These calculated values have been blurred a little, so none is exact.

When B on Si's site next to Ti on Hf's site in HfSiO4 (I41/amd) is treated with approximate PBE0, the pairing energy for (B$_\text{Si}$–Ti$_\text{Hf}$)$^{0}$ formed from B$_\text{Si}^{0}$ + Ti$_\text{Hf}^{0}$ (isolated defects minus complex) is about 0.27 eV.
For phosphorus occupying the arsenic site at the boundary between the Al$_{0.5}$Ga$_{0.5}$As layer and the underlying GaAs(001) (1.56×10¹⁴ per cm²), the ΔE$_{seg}$ (GaAs bulk → interface) at the approximate HSE06 level of theory is about -0.05 eV.
For the minimum energy found with respect to the nearest pair for charge -1 and defect–defect distance 3.23 Å for Li on Ga's site next to S on N's site in wurtzite GaN (P63mc), the approximate r²SCAN value is about 0.7 eV.
Evaluating the impurity energy in bulk Si$_{0.5}$Ge$_{0.5}$ relative to bulk germanium for the Si$_{0.5}$Ge$_{0.5}$/Ge(001) heterojunction with an interfacial Ge or Si atom replaced by Zn (1.55×10¹⁴ per cm²) (remark: the alloy is an ordered stand-in) with approximate HSE06 gives 0.5 eV.
For the E$_{seg}$ per defect for a (11-21) grain boundary in Ru with S for its roomy atom, the approximate r²SCAN value is -2.09 eV.
